Estimates, from a fitted model

ML-estimated phononic thermal conductivity [W m⁻¹ K⁻¹]:
ScSiFe$_2$, 11.9
GeBi$_2$Se$_4$, 0.57
Tb$_2$TaSi$_2$Se$_8$, 1.34
Yb$_{0.94}$Fe$_4$Sb$_{11.7079}$Co$_{0.3621}$, 1.28
Sb$_4$V$_6$Te$_{19}$Ge$_4$, 0.72
Nd0.85Pd2.8Fe1.2Sb12, 1.15
LaGeSe3, 1.05
SmSnAu, 4.16
Fe$_{0.92}$Co$_{0.08}$As$_2$, 12.3
Rb$_2$ZrI$_6$, 0.328
NdCu4In, 2.54
Sr0.94Fe4Sb3.624As8.456, 2.71
GeBi$_3$SbS$_7$, 0.71
GaRu2S, 4.97
Ge$_{0.9}$Bi$_{0.1}$Te, 1.14
BeAgP, 3.82